FePtAs₂ in Pmn2₁, no. 31
functional: ML-r2SCAN meta-GGA
estimated band gap: 0.00 eV

BaZn₆CdSi₂O₁₂ in I4̄2m, no. 121
functional: ML-DD-r²SCANH with spin-orbit coupling
estimated band gap: 5.03 eV

Zr₄RhSi₄ in C2/m, no. 12
functional: ML-r2SCAN meta-GGA
bulk modulus B: 162 GPa

film of TbZn(110) [Pm3̄m] on HfZrO₄(001) [P1̄] [baddeleyite (001)]
functional: ML-r²SCAN+rVV10 with HSE06 band edges
remark: this method failed a lab check; 4f levels left out
Schottky barrier Φ_n: 0.83 eV

MgHfPd₃ in Cm, no. 8
functional: ML-r2SCAN meta-GGA
bulk modulus B: 141 GPa

interface of GaP₀.₄₃₇₅Sb₀.₅₆₂₅ with Zn₀.₅Mg₀.₅Se₀.₆₈₇₅Te₀.₃₁₂₅, coherently strained to (001)-oriented InP
functional: ML-HSE06 + spin-orbit coupling
remark: this method failed a lab check
ΔE_v (GaP₀.₄₃₇₅Sb₀.₅₆₂₅ relative to Zn₀.₅Mg₀.₅Se₀.₆₈₇₅Te₀.₃₁₂₅): 1.16 eV

PmTeO4 in C2, C on O's site, in the growth that favours it most
functional: ML-r²SCAN with HSE06 band edges
remark: further charges may be stable
defect formation energy at mid-gap: 6.27 eV

interface of Cd₀.₁₂₅Zn₀.₈₇₅O with In₀.₁₈₇₅Al₀.₅₆₂₅Ga₀.₂₅N, coherently strained to (101̄0)-oriented In₀.₃₇₅Al₀.₆₂₅N
functional: ML-HSE06 + spin-orbit coupling
remark: this method failed a lab check
ΔE_v (Cd₀.₁₂₅Zn₀.₈₇₅O relative to In₀.₁₈₇₅Al₀.₅₆₂₅Ga₀.₂₅N): 0.25 eV

CaHfN₂ in R3̄m, no. 166, hafnium vacancy, at the allowed chemical potentials that minimize its formation energy
functional: ML-r²SCAN with HSE06 band edges
remark: further charges may be stable
defect formation energy at mid-gap: 6.98 eV

Cs4FeRuO6 in Amm2
functional: ML-HSE06 hybrid DFT
ε_∞: 3.58

Cu₂RuO₆ in P2/m, no. 10, ruthenium diffusing interstitially, path: the easiest
functional: ML-r²SCAN on a learned potential's paths
activation energy for migration: 1.09 eV

a-La₀.₆₅Mg₀.₃₅O₀.₆₆N₀.₄₄
functional: ML-r2SCAN meta-GGA
remark: a learned potential made the glass
static relative permittivity: 25.3

La₂Co₃Ge₅ in C2/c, no. 15
functional: ML-r2SCAN meta-GGA
E_form: -0.50 eV per atom

Li2ZnI3 in P3m1
functional: ML-HSE06 hybrid DFT
estimated band gap: 3.30 eV

ZnSnGeTe₂Se in P1̄, no. 2, T = 300 K
functional: ML-r²SCAN+rVV10
phonon thermal conductivity of the isotopically pure crystal: 1.24 W/mK

Sm₂YAu₃Sb₄ in I4̄2d, no. 122, yttrium vacancy
functional: ML-DD-RSH-CAM
remark: further charges may be stable; 4f levels left out
acceptor ionization energy (0/-): 0.04 eV